A fitted model's guesses

C14H10O6S (space group P21/m), (10-1) surface, from the bulk band edges
functional: ML-HSE06
ionization potential: 6.24 eV

Rh2Ge3Se3 (space group R-3), N on Se's site
functional: ML-HSE06
remark: further charges may be stable
transition level above valence band (0/-1): 0.03 eV

K3GdV2O8 (space group P21/m), Ge on O's site, in the growth that favours it most
functional: ML-r2SCAN with HSE06 band edges
remark: further charges may be stable
formation energy with Fermi level in mid gap: 2.75 eV

ZrSn3In5 intermetallic (space group Pm, no. 6)
functional: ML-r2SCAN+rVV10
formation energy: -0.11 eV per atom

LiAc(CN2)2 (space group I422, no. 97)
functional: ML-r2SCAN
hole mass: 1.37 m_e

amorphous Te0.8Sb0.11Si0.09
functional: an ML model of a learned potential
density: 5.52 g/cm³

potassium tantalum tungsten oxide (K2TaWO6) (space group R-3, no. 148)
functional: ML-r2SCAN
plasma energy in r2SCAN: 3.54 eV

amorphous hafnium oxynitride (HfO1.24N0.507)
functional: ML-r2SCAN+rVV10
remark: a learned potential made the glass
formation energy: -3.11 eV/atom

AuSn on AlGaN2(10-10)
functional: ML-r2SCAN with HSE06 band edges
remark: this method failed a lab check
electron barrier: 1.88 eV

Cr8Pd (space group I4/mmm), (116) surface
functional: ML-r2SCAN
surface energy: 2.32 J/m²

largely disordered LaMo on top of amorphous HfO2
functional: ML-r2SCAN
remark: a learned potential made the glass
unrelaxed work of separation: 3.43 J/m²

Cu (space group Fm-3m, no. 225), dilute solid solution of aluminum
functional: ML-r2SCAN
heat of solution from its element: -0.76 eV

Mg2GeC2 (space group I41/a)
functional: ML-r2SCAN
mean lattice thermal conductivity with one isotope of each element at 300 K by the Boltzmann equation in r2SCAN: 7.3 W/(m K)

single-layer BiOBr contacted by HfSiS
functional: ML-r2SCAN+rVV10
unrelaxed work of separation: 0.23 J/m²

CaMgSi2O6(110) surface (space group C2/c, no. 15)
functional: ML-r2SCAN+U
surface energy: 1.08 J/m²

Cs2P2S6 (space group Immm, no. 71)
functional: ML-r2SCAN+rVV10
shear modulus: 6.5 GPa